Machine-learning estimates, not calculations

When a RbNdS2(0001) (R-3m)/Ca2PI(0001) (R-3m) junction is calculated with surrogate r2SCAN+rVV10, the work of separation is 0.25 J/m².